Surrogate-model predictions

crystal	theory	work per unit area to separate the interface into two free surfaces [J m⁻²]
Cu(100) (Fm-3m) grown on YMg(110) (Pm-3m)	ML-estimated r2SCAN+rVV10	2.7
Tb2O2Te(103) (I4/mmm) grown on ZnSe(110) (F-43m)	ML-estimated r2SCAN+rVV10	0.6